This document contains no calculations or measurements, only machine-learned estimates of what each named method would give. Some random noise has been added.

In this work, the association energy (neutral pair from neutral constituents, energy released on pairing) for a fluorine dopant on an antimony site neighboring an interstitial gold atom (F(Sb)–Auᵢ) in zinc blende gallium antimonide at the ML-HSE06 level is 2.22 eV.
ML-HSE06 | a nearest-neighbor Cd_Ge–Hᵢ pair in α-quartz GeO₂ (P3₁21) | binding energy (positive if they attract) (between neutral defects) | 5.1 eV
In the case of a tin-for-magnesium substitution complexed with a tin-for-magnesium substitution in magnesium oxide (#225), the E_bind (positive if bound) for neutral pair from neutral constituents from ML-HSE06 is 1.61 eV.
Note that the ML-HSE06 pair binding energy (neutral pair from neutral constituents, positive = bound) for a sulfur substitutional on oxygen paired with silver at an interstitial site in B1 magnesia is about 0.78 eV.
For 1L WS2 containing the P_S substitutional defect and sodium at a site normally held by W as nearest neighbours, the pair binding strength (energy by which the neutral pair lies below its separate neutral constituents) at the ML-HSE06 level of theory is about 0.82 eV.
Q: What is the ML-HSE06 binding energy of the complex (positive if bound) for neutral defects for a boron interstitial complexed with a native carbon interstitial in diamond (carbon)? A: about 5.6 eV.
Question: For Hf in an interstitial position paired with Ni in an interstitial position in indium phosphide (InP), what is the binding energy E_b for neutral pair from neutral constituents (positive if bound) in ML-HSE06? Answer: about 0.9 eV.
The short answer is that the ML-HSE06 complex binding energy (> 0 is attractive) for neutral pair from neutral constituents for Te on O's site next to interstitial Cu in β-Ga2O3 (C2/m) is -0.57 eV.
Entry for As incorporated on the Te sublattice neighboring Cr incorporated on the Cd sublattice in zinc-blende CdTe (F-43m): ML-HSE06 binding energy (positive if they attract) (between neutral defects) = 2.1 eV.
For a pair made of As on the Zn site and Cr on the Zn site in SeZn, the complex binding energy (neutral pair from neutral constituents, > 0 is attractive) expected from ML-HSE06 is 0.9 eV.
For reference, the ML-HSE06 binding energy of the complex for neutral pair from neutral constituents (positive = bound) for W on Ti's site next to interstitial Hf in anatase TiO2 (I41/amd) is 1.3 eV.
In this work, the E_bind (positive = bound) for neutral defects for the (Zn_i–V_Mo) defect complex in 2H-molybdenum disulfide (P63/mmc) at the ML-HSE06 level is 2.9 eV.
According to ML-HSE06, the binding energy (positive if they attract) (between neutral defects) for the Bi_O–Na_i complex in bromellite (beryllium monoxide) equals about 3.7 eV.
Next is an iron–chlorine defect pair (Fe_i–Cl_O) in alpha-aluminum(III) oxide (No. 167), where ML-HSE06 puts the binding energy of the complex (positive = bound) for neutral defects at -1.3 eV.
For the pair binding energy (energy cost of separating the pair) for neutral pair from neutral constituents of interstitial vanadium complexed with a substitutional Sb impurity at the O site in wurtzite ZnO, ML-HSE06 yields about 2.4 eV.
